Estimated by a model fitted to DFT

We ran ML-predicted DFT-HSE06 on Co in an interstitial position adjacent to a S atom occupying a C lattice site in 4H-SiC [P63mc] (remark: shallow levels aren't counted) and found that its (+/0) CTL above the VBM is 2.84 eV. When an Y atom occupying a Mo lattice site adjacent to a Sr atom occupying a Mo lattice site in 2H-MoS2 [P63/mmc] is calculated with ML-estimated DFT-HSE06, the complex binding energy (> 0 is attractive) for neutral defects is 1.19 eV. When a B atom occupying an In lattice site adjacent to a B atom occupying an In lattice site in ZB InP is calculated with estimated DFT-HSE06, the complex binding energy (> 0 is attractive) for p-type limit, EF = Ev is -0.24 eV. We ran ML-predicted DFT-HSE06 on a Sn atom occupying a Ge lattice site adjacent to a N atom occupying an O lattice site in rutile GeO2 [P42/mnm] and found that its complex binding energy (> 0 is attractive) for (N_O-Sn_Ge)[5+] formed from N_O[5+] + Sn_Ge[0] is 0.04 eV. We ran ML-DFT-HSE06 on Na in an interstitial position adjacent to a S atom occupying an O lattice site in baddeleyite-type HfO2 and found that its complex binding energy (> 0 is attractive) for (S_O-Na_i)[0] formed from S_O[0] + Na_i[0] is 0.34 eV. When a Ni atom occupying a Ga lattice site adjacent to an In atom occupying a Ga lattice site in monoclinic Ga2O3 is calculated with estimated DFT-HSE06 (remark: shallow levels aren't counted), the acceptor ionization energy (0/−) is 1.52 eV. When Mg on In's site next to N on O's site in InGaZnO4 [P2/m] (an ordered alloy) is calculated with ML-predicted DFT-HSE06, the complex binding energy (> 0 is attractive) for n-type limit, EF = Ec is -0.76 eV. We ran ML-DFT-HSE06 on a vacancy of O next to interstitial C in rutile SnO2 [P42/mnm] and found that its complex binding energy (> 0 is attractive) for (Vac_O-C_i)[6+] formed from Vac_O[2+] + C_i[4+] is -2.47 eV. When an O atom occupying a P lattice site adjacent to an Al atom occupying a Ga lattice site in zinc-blende GaP is calculated with ML-predicted DFT-HSE06, the complex binding energy (> 0 is attractive) for (Al_Ga-O_P)[+] formed from Al_Ga[0] + O_P[+] is 0.41 eV. We ran ML-estimated DFT-HSE06 on a Zn atom occupying an Al lattice site adjacent to a Si atom occupying an O lattice site in corundum (Al2O3) and found that its complex binding energy (> 0 is attractive) for neutral defects is 3.12 eV. When Mn in an interstitial position adjacent to Be in an interstitial position in hexagonal GaN is calculated with surrogate DFT-HSE06 (remark: shallow levels aren't counted), the (3+/2+) CTL below the CBM is 1.88 eV. When a Ti atom occupying a W lattice site adjacent to a C atom occupying a S lattice site in 2H-WS2 [P63/mmc] is calculated with ML-DFT-HSE06, the complex binding energy (> 0 is attractive) for neutral defects is 0.3 eV. When a Sr atom occupying a Si lattice site adjacent to a C atom occupying a Si lattice site in alpha-quartz SiO2 is calculated with ML-predicted DFT-HSE06 (remark: shallow levels aren't counted), the (2+/+) CTL above the VBM is 0.61 eV. We ran surrogate DFT-HSE06 on a F atom occupying an O lattice site adjacent to a Cl atom occupying an O lattice site in cubic Y2O3 [Ia-3] and found that its complex binding energy (> 0 is attractive) for neutral defects is 0.62 eV. When a P atom occupying an O lattice site adjacent to a La atom occupying a Zr lattice site in monoclinic ZrO2 [P21/c] is calculated with ML-DFT-HSE06, the complex binding energy (> 0 is attractive) for (La_Zr-P_O)[2−] formed from La_Zr[−] + P_O[−] is -0.1 eV. When an Y atom occupying a Zn lattice site adjacent to an I atom occupying a Se lattice site in zinc-blende ZnSe is calculated with ML-predicted DFT-HSE06 (remark: shallow levels aren't counted), the (2+/0) CTL above the VBM is 2.31 eV.